Estimates, from a fitted model

For each compound: ML-estimated formation enthalpy [eV/atom]; ML-estimated bulk modulus [GPa]; ML-estimated highest phonon frequency [cm-1]; ML-estimated thermal conductivity [W/(m K)]; ML-estimated volume per atom [Å³ per atom]
Sn2Ni7: -0.21, 175, 264, 43.9, 12.63
Sr₅Pb₃: -0.60, 30.3, 140, 0.89, 37.8
ZrSe: -1.45, 118, 221, 6.3, 19.92
Ca3Al2: -0.28, 36.6, 278, 7.9, 29.7
orthorhombic GdMn (No. 63): -0.09, 48.9, 182, 7.1, 22.9
Ti₃Ge₂: -0.73, 137, 375, 9.9, 16.17
tetragonal EuSi₄ (No. 139): -0.34, 78, 451, 9.4, 19.42
YbRhSi₃: -0.73, 120, 413, 15.7, 16.55
NbCl3 (Fd-3m): -1.52, 24.8, 414, 2.33, 23.1
Cs₉O₂: -0.62, 4.05, 219, 1.81, 74.4
As₂PdF₁₂: -2.07, 17.9, 771, 2.05, 13.49
ClO₃: -0.12, 10.4, 1286, 2.17, 15.25
NdCo₀.₂₅Fe₀.₇₅O₂.₉₈₅: -2.77, 168, 661, 3.55, 11.76
orthorhombic ZrRh₂ (No. 63): -0.70, 200, 265, 12.6, 16.00
CsAuBr4 (P21/c): -0.88, 10.7, 256, 0.384, 35.5
V₄O₃: -1.95, 195, 574, 9.4, 10.10
Zn₂C: 0.15, 142, 438, 13.6, 11.80
As6S: -0.04, 26.9, 329, 4.81, 22.9
YTe₃Bi: -0.83, 34.6, 163, 0.92, 33.0
Tm₄Mn₂SiO₁₀: -3.40, 154, 861, 2.45, 12.32
Ag₂F₈Zn₃: -2.15, 80, 510, 1.77, 12.68
Ta8S3: -0.57, 208, 404, 2.76, 16.79
orthorhombic TbSeI (No. 62): -1.91, 26.0, 200, 1.40, 34.3
ZnMo: -0.03, 170, 233, 40.8, 14.94
Ce₃AlZn: -0.33, 40.0, 223, 1.97, 28.3
Y6Sm5: -0.04, 38.9, 136, 9.0, 32.9
HO₂Lu: -2.87, 106, 2387, 4.24, 10.62
Er₂Cr₃Pb₃S₁₅: -0.90, 51, 436, 1.14, 21.4
FeBrO: -1.25, 32.6, 611, 6.9, 18.41
Ba(KO)2: -1.94, 40.1, 295, 2.00, 21.8
TaCl3O: -1.95, 19.6, 886, 1.06, 23.4
Sn₃.₈Ge₀.₂P₂.₆₅: -0.13, 48.5, 274, 9.1, 23.8